Surrogate-model predictions

1. Ti3Al (20-21) on a CuRhO2 (11-20) substrate: ML-r2SCAN+rVV10 (remark: this method failed a lab check: work of separation) W_sep 5.73 J/m2